yeah Nb2V3.82Si0.18 has an ML-estimated Debye temperature of 350 K

yeah Eu0.91Ba0.09O [Fm-3m] has an ML-estimated in-plane lattice constant of 6.02 Angstrom

yeah NaCaB5O9 has an ML-estimated band gap of 3.66 electron volts

yeah Ca4GeAs4 has an ML-estimated refractive index of 3.33

yeah Na4PH7O9 has an ML-estimated mean atomic volume of 10.64 Å^3

yeah Li4CoAuO5 has an ML-estimated band gap of 1.73 electron volts

yeah Cs3Ga2Bi2Te2F11 has an ML-estimated direct gap of 3.59 electron-volts

yeah CuAgTeF [No. 129] has an ML-estimated in-plane lattice constant of 3.53 Angstrom